Predictions of a model fitted to DFT (not first-principles results)

Compound & Functional & Remark & Barrier height ΦBn [eV] \\
\hline
VSe₂/1L-GaTe junction & ML-r²SCAN+rVV10 with HSE06 band edges & this method failed a lab check & 1.41 \\
Co(10-10)/1L-MoS₂ junction & ML-r²SCAN+rVV10 with HSE06 band edges & this method failed a lab check & 0.68 \\
TiS₂/1L-PdSe₂ junction & ML-r²SCAN+rVV10 with HSE06 band edges & this method failed a lab check & 1.77 \\
monolayer ZrS3 on V(110) & ML-r²SCAN+rVV10 with HSE06 band edges & this method failed a lab check & 0.01 \\